LiCo2Si (331) in Fm-3m was studied in ML-DFT-r2SCAN, where its specific surface energy equals 2.15 J/m2.
Within ML-DFT-PBEsol, Y6PN2S2 (11-1) in C2/m is found to have a specific surface energy of 1.08 J/m2.
Within ML-DFT-r2SCAN, Mn2Ni3Au3 (112) in Pmmm is found to have a specific surface energy of 1.50 J/m2.
Within ML-DFT-r2SCAN, zinc-blende MnTe (110) is found to have a specific surface energy of 0.39 J/m2.
Within ML-DFT-r2SCAN, the (10-1) surface of Ti4Cr2Ge3C3 in C2/c is found to have a specific surface energy of 1.80 J/m2.
MgCN (100) in Pmmn was studied in ML-DFT-r2SCAN, where its specific surface energy equals 0.54 J/m2.
Ba3CaIr2O9 (10-1) in C2/c was studied in ML-DFT-r2SCAN, where its specific surface energy equals 1.03 J/m2.
BaLaCuO3 (130) in Cmcm was studied in ML-DFT-r2SCAN, where its specific surface energy equals 0.58 J/m2.
Sr5Al2H6 (110) in Pbam was studied in ML-r2SCAN+rVV10, where its specific surface energy equals 0.65 J/m2.
TiNbB2 (111) in P2_1/m was studied in ML-DFT-r2SCAN, where its specific surface energy equals 3.11 J/m2.
CsTbS2 (10-11) in R-3m was studied in ML-r2SCAN+rVV10, where its specific surface energy equals 0.63 J/m2.
Within ML-DFT-r2SCAN, Zn2Si3O8 (100) in P2_1/c is found to have a specific surface energy of 0.73 J/m2.